| crystal | method | remark | predicted Tauc gap [eV] |
|---|---|---|---|
| melt-quenched amorphous silicon-tellurium-selenium (29 at.% Si, 27 at.% Te and 44 at.% Se) | ML-r²SCAN with HSE06's shift | a learned potential made the glass; this method failed a lab check | 1.63 |
| melt-quenched amorphous gallium-selenium-sulfur (6 at.% Ga, 23 at.% Se and 71 at.% S) | ML-r²SCAN with HSE06's shift | a learned potential made the glass; this method failed a lab check | 1.91 |
| melt-quenched amorphous Si₂₅Al₁₆O₂₉.₅N₂₉.₅ | ML-r²SCAN with HSE06's shift | a learned potential made the glass; this method failed a lab check | 5.11 |
| melt-quenched amorphous Hf₃₄Si₂.₆Zr₁.₁O₃₅.₅N₂₆.₇ | ML-r²SCAN with HSE06's shift | a learned potential made the glass; this method failed a lab check | 3.42 |